Estimated by a model fitted to DFT

We ran ML-predicted r2SCAN+rVV10 on hexagonal Nb5N6(0001) on a cubic Cs2GeF6(111) substrate (remark: this method failed a lab check: work of separation) and found that its ideal work of separation (W_sep) is 0.81 J m-2.
When cubic Ca(110) on a monoclinic ScAl3N4(010) [wurtzite (11-20)] substrate is calculated with ML-predicted r2SCAN+rVV10 (remark: this method failed a lab check: work of separation), the ideal work of separation (W_sep) is 1.46 J m-2.
When hexagonal YB2(11-20) on a cubic CuAu3(100) substrate is calculated with ML-predicted r2SCAN+rVV10, the ideal work of separation (W_sep) is 3.29 J m-2.
When cubic Bi2Ir2O7(111) on a cubic TiTc(111) substrate is calculated with ML-predicted r2SCAN+rVV10, the ideal work of separation (W_sep) is 3.98 J m-2.
We ran ML-predicted r2SCAN+rVV10 on cubic Al(110) on a tetragonal MnAl(001) substrate and found that its ideal work of separation (W_sep) is 3.28 J m-2.
We ran ML-predicted r2SCAN+rVV10 on C2/m TaAs2(20-1) on P6/mmm SrPd5(10-10) and found that its ideal work of separation (W_sep) is 2.83 J m-2.
We ran ML-predicted r2SCAN+rVV10 on orthorhombic NiSi(111) on an orthorhombic PbBr2(001) substrate (remark: this method failed a lab check: work of separation) and found that its ideal work of separation (W_sep) is 0.92 J m-2.
We ran ML-predicted r2SCAN+rVV10 on Fm-3m Al(111) on Pbcm PbO(100) (remark: this method failed a lab check: work of separation) and found that its ideal work of separation (W_sep) is 0.47 J m-2.
When tetragonal FePd(101) on a trigonal BaMg2P2(10-11) substrate is calculated with ML-predicted r2SCAN+rVV10 (remark: this method failed a lab check: work of separation), the ideal work of separation (W_sep) is 1.32 J m-2.
We ran ML-predicted r2SCAN+rVV10 on cubic Ag2O(110) on a rhombohedral Al2O3(01-12) substrate and found that its ideal work of separation (W_sep) is 1.44 J m-2.
We ran ML-predicted r2SCAN+rVV10 on hexagonal Ti(10-10) on a tetragonal MnPt(101) substrate and found that its ideal work of separation (W_sep) is 4.51 J m-2.
When hexagonal Nd(0001) on a hexagonal ZnO(0001)A substrate is calculated with ML-predicted r2SCAN+rVV10 (remark: this method failed a lab check: work of separation), the ideal work of separation (W_sep) is 3.6 J m-2.
When the CuZn(110)/MoSi-terminated A15-type Mo3Si(001) interface is calculated with ML-predicted r2SCAN+rVV10 (remark: this method has passed no lab check, and failed one on pairs that react), the separation work is 3.18 J m-2.
When the La(111)/Fe2P-type Pd2Si(11−21) interface is calculated with ML-predicted r2SCAN+rVV10 (remark: this method has passed no lab check, and failed one on pairs that react), the separation work is 2.87 J m-2.
When hexagonal Ti2AlN(10-10) on a cubic CaTe(100) substrate is calculated with ML-predicted r2SCAN+rVV10 (remark: this method failed a lab check: work of separation), the ideal work of separation (W_sep) is 0.6 J m-2.
When cubic MgAu(110) on a cubic LaAlO3(110) substrate is calculated with ML-predicted r2SCAN+rVV10 (remark: this method failed a lab check: work of separation), the ideal work of separation (W_sep) is 1.1 J m-2.